Machine-learning estimates, not calculations

alpha-quartz SiO2 (P3221), Al on Si's site next to interstitial N; surrogate HSE06 (remark: shallow levels aren't counted); transition level above valence band (0/-1): 4.2 eV
4H-SiC (P6₃mc), Mn-N pair (Mnᵢ–N_C); estimated HSE06 (remark: shallow levels aren't counted); transition level above valence band (+3/+2): 0.41 eV
beta-Si3N4 (P63/m), Se on N's site next to interstitial H; estimated HSE06 (remark: shallow levels aren't counted); transition level above valence band (+2/0): 2.34 eV
baddeleyite-type HfO₂, vacancy-N pair (V_O–N_O); ML-HSE06 (remark: shallow levels aren't counted); transition level above valence band (+6/+4): 0.9 eV
wurtzite AlN (P6₃mc), Ti-Mn pair (Ti_Al–Mn_Al); ML-HSE06 (remark: shallow levels aren't counted); transition level above valence band (+2/+1): 0.74 eV
C-type Sc₂O₃, Y-Ga pair (Y_Sc–Ga_Sc); ML-estimated HSE06 (remark: shallow levels aren't counted); transition level above valence band (+1/0): 0.48 eV
ordered Hf₀.₅Zr₀.₅O₂ (Pc), W-Cd pair (W_Zr–Cd_Hf), atomically ordered alloy; ML-HSE06 (remark: shallow levels aren't counted); transition level above valence band (+3/+2): 0.19 eV
β-Ga2O3 (C2/m), Se on O's site next to interstitial F; surrogate HSE06 (remark: shallow levels aren't counted); transition level above valence band (+1/-1): 2.17 eV
diamond (C), P-Ag pair (P_C–Ag_C); surrogate HSE06 (remark: shallow levels aren't counted); transition level above valence band (-1/-2): 3.75 eV
zircon-type HfSiO₄, Sc-S pair (Sc_Si–S_O); ML-predicted HSE06 (remark: shallow levels aren't counted); transition level above valence band (-1/-2): 7.21 eV
α-Al2O3 (R-3c), Ag on Al's site next to La on Al's site; ML-predicted HSE06 (remark: shallow levels aren't counted); transition level above valence band (0/-1): 1.63 eV
InGaZnO₄ (P2/m), O-Fe pair (Oᵢ–Fe_Zn), atomically ordered alloy; estimated HSE06 (remark: shallow levels aren't counted); transition level above valence band (+2/+1): 0.31 eV
tungstenite (WS₂) (P6₃/mmc), vacancy-Si pair (V_W–Si_S); ML-HSE06 (remark: shallow levels aren't counted); transition level above valence band (+1/0): 0.07 eV
zinc-blende SiGe (F-43m), Na on Ge's site next to interstitial vanadium (V, which isn't a vacancy), an ordered alloy; ML-predicted HSE06 (remark: shallow levels aren't counted); transition level above valence band (+1/0): 0.27 eV
fluorite CaF₂, S-Al pair (S_F–Al_Ca); estimated HSE06 (remark: shallow levels aren't counted); transition level above valence band (+5/+4): 0.43 eV
Si₂N₂O (Cmc2₁), Ta-As pair (Ta_Si–As_Si); estimated HSE06 (remark: shallow levels aren't counted); transition level above valence band (-1/-2): 5.29 eV
A-type La₂O₃, W-B pair (W_La–B_La); surrogate HSE06 (remark: shallow levels aren't counted); transition level above valence band (+1/0): 4.3 eV
monoclinic ZrO2 (P21/c), Ca on Zr's site next to W on Zr's site; ML-estimated HSE06 (remark: shallow levels aren't counted); transition level above valence band (-1/-2): 3.97 eV
2H-WSe₂ (P6₃/mmc), Be-Mo pair (Beᵢ–Mo_W); estimated HSE06 (remark: shallow levels aren't counted); transition level above valence band (+1/0): 1.19 eV
diamond cubic Si (Fd3̄m), Ag-vacancy complex (V_Si–Ag_Si); ML-predicted HSE06 (remark: shallow levels aren't counted); transition level above valence band (+1/0): 0.14 eV
Ge-I, S-P pair (S_Ge–P_Ge); ML-estimated HSE06 (remark: shallow levels aren't counted); transition level above valence band (+1/-1): 0.74 eV
rutile GeO₂, F-Mg pair (Fᵢ–Mg_Ge); surrogate HSE06 (remark: shallow levels aren't counted); transition level above valence band (-1/-2): 1.65 eV
MgO (Fm-3m), Nb on Mg's site next to interstitial Mn; ML-estimated HSE06 (remark: shallow levels aren't counted); transition level above valence band (+5/+4): 1.72 eV
zinc-blende ZnS (F4̄3m), vacancy-Ca pair (V_S–Ca_Zn); ML-estimated HSE06 (remark: shallow levels aren't counted); transition level above valence band (0/-1): 2.99 eV
wurtzite GaN (P63mc), vacancy of Ga next to interstitial Be; ML-estimated HSE06 (remark: shallow levels aren't counted); transition level above valence band (0/-1): 1.52 eV
zinc-blende BN, vacancy-La pair (V_B–La_B); ML-HSE06 (remark: shallow levels aren't counted); transition level above valence band (-1/-2): 3.41 eV
rhombohedral LaAlO₃, Ti-Mn pair (Ti_Al–Mn_La); estimated HSE06 (remark: shallow levels aren't counted); transition level above valence band (-1/-2): 4.78 eV
zinc-blende GaAs, F-C pair (F_As–C_Ga); ML-predicted HSE06 (remark: shallow levels aren't counted); transition level above valence band (+1/0): 0.98 eV
cuprite Cu₂O, P-Ni pair (P_Cu–Ni_Cu); ML-predicted HSE06 (remark: shallow levels aren't counted); transition level above valence band (0/-1): 1.82 eV
rutile SnO₂ (P4₂/mnm), vacancy-Ag pair (V_Sn–Ag_Sn); estimated HSE06 (remark: shallow levels aren't counted); transition level above valence band (0/-1): 1.12 eV
wurtzite BeO (P6₃mc), N-Cl pair (Nᵢ–Clᵢ); ML-predicted HSE06 (remark: shallow levels aren't counted); transition level above valence band (+3/+2): 0.1 eV